These calculated values have been blurred a little, so none is exact.

Next is scandium sitting on aluminum or gallium sites where the AlAs layer meets the underlying GaAs(001) (at a coverage of 1.56 × 10¹⁴ atoms cm⁻²), where approximate DFT-HSE06 puts the interfacial segregation energy relative to bulk GaAs at about -0.1 eV.
Question: For iron sitting on aluminum or gallium sites where the Al₀.₂₅Ga₀.₇₅N layer meets the underlying GaN(0001) (at a coverage of 2.85 × 10¹⁴ atoms cm⁻²), what is the interfacial segregation energy relative to bulk GaN in approximate DFT-HSE06? Answer: -0.04 eV.
The approximate DFT-r2SCAN functional places the interfacial segregation energy (Si bulk reference) for Mg substituting for Ge or Si at the Ge/Si(111) heterointerface (at a coverage of 1.95 × 10¹⁴ atoms cm⁻²) at -0.93 eV.
For Te in place of Ge or Si at the interface of Si0.5Ge0.5 on Si(001) (0.84×10¹⁴ per cm²) (remark: the alloy is an ordered stand-in), we find the approximate DFT-r2SCAN interfacial segregation energy (Si bulk reference) to be about 0.08 eV.
Turning to S in place of Ge or Si at the interface of Si0.5Ge0.5 on Si(110) (1.19×10¹⁴ per cm²) (remark: the alloy is an ordered stand-in), the approximate DFT-HSE06 interfacial segregation energy relative to bulk Si₀.₅Ge₀.₅ amounts to 0.06 eV.
Approximate DFT-r2SCAN interfacial segregation energy (Si bulk reference) for Cl (interstitial) at the boundary between the Si₀.₅Ge₀.₅ layer and the underlying Si(110) (at a coverage of 1.19 × 10¹⁴ atoms cm⁻²) (remark: the alloy is an ordered stand-in): about -0.1 eV.
Based on approximate DFT-r2SCAN, the interfacial segregation energy relative to bulk InP for antimony sitting on arsenic or phosphorus sites where the In₀.₅Ga₀.₅As layer meets the underlying InP(001) (at a coverage of 0.72 × 10¹⁴ atoms cm⁻²) is estimated at about -0.10 eV.
The entry for In in place of Al or Ga at the interface of AlAs on GaAs(001) (1.56×10¹⁴ per cm²) records the approximate DFT-r2SCAN interfacial segregation energy relative to bulk AlAs as 0.04 eV.
Note on Cu (interstitial) at the boundary between the Si₀.₅Ge₀.₅ layer and the underlying Si(111) (at a coverage of 1.95 × 10¹⁴ atoms cm⁻²) (remark: another sort of site lies lower; the alloy is an ordered stand-in): interfacial segregation energy (Si bulk reference) with approximate DFT-HSE06 is about 0.05 eV.
Evaluating the interfacial segregation energy (Si bulk reference) for P in place of Ge or Si at the interface of Si0.5Ge0.5 on Si(111) (1.95×10¹⁴ per cm²) (remark: the alloy is an ordered stand-in) with approximate DFT-r2SCAN gives 0.01 eV.
The interfacial segregation energy (Si bulk reference) for Cu as an interstitial at the interface of Ge on Si(001) (1.69×10¹⁴ per cm²) (remark: another sort of site lies lower), according to approximate DFT-r2SCAN, is about 0.04 eV.
The approximate DFT-HSE06 interfacial segregation energy (Si bulk reference) for substitutional Te on Ge or Si sites at the Si₀.₇₅Ge₀.₂₅/Si(110) interface (at a coverage of 1.19 × 10¹⁴ atoms cm⁻²) (remark: the alloy is an ordered stand-in) is -0.1 eV.
What does approximate DFT-HSE06 give for the interfacial segregation energy relative to bulk Si₀.₅Ge₀.₅ of H (interstitial) at the boundary between the Si₀.₅Ge₀.₅ layer and the underlying Si(111) (at a coverage of 1.95 × 10¹⁴ atoms cm⁻²) (remark: the alloy is an ordered stand-in)? about 0.0 eV.
